Output of a DFT surrogate for possibly hypothetical materials (not first-principles results)

Formula	Symmetry	Method	Static dielectric constant
monoclinic Bi2Ge2S7	#7	ML-r2SCAN+U	22.9
trigonal YAlTeO6	#163	ML-r2SCAN meta-GGA	11.4